Machine-learning estimates, not calculations

## monoclinic HfO2 (space group P21/c), nearest-neighbour configuration of substitutional Nb on the Hf site and one O atom in place of a host Hf atom
ML-predicted HSE06 results
remark: shallow levels aren't counted
-1/-2 charge-state transition energy above the VBM: 3.89 eV